A fitted model's guesses for known or invented materials (not first-principles results):

SnO2(100) on a CoSi2(110) substrate
functional: ML-r2SCAN+rVV10
remark: this method failed a lab check
work of separation: 2.4 J/m²

K2Te(111) on a hexagonal ZnS(0001)A [4H polytype] substrate
functional: ML-r2SCAN+rVV10
remark: this method failed a lab check
work of separation: 0.4 J/m²